Approximate values from a learned model for materials that may not exist (not calculations).

ML-r2SCAN with HSE06's shift gives a-Nb2O5-SrO (molar ratio 42.9:57.1) (remark: a learned potential made the glass; this method failed a lab check) an estimated Tauc gap of 4.61 eV.

ML-r2SCAN with HSE06's shift gives a-Ta2O5-ZrO2-HfO2-Y2O3 (molar ratio 29.9:30.6:30.6:9) (remark: a learned potential made the glass; this method failed a lab check) an estimated Tauc gap of 4.87 eV.

ML-r2SCAN with HSE06's shift predicts that amorphous Zn41Sb8Se36Te15 (remark: a learned potential made the glass; this method failed a lab check) has an estimated Tauc gap of 1.39 eV.

ML-r2SCAN with HSE06's shift predicts that a-Ge40Te32As20Sb8 (remark: a learned potential made the glass; this method failed a lab check) has an estimated Tauc gap of 0.38 eV.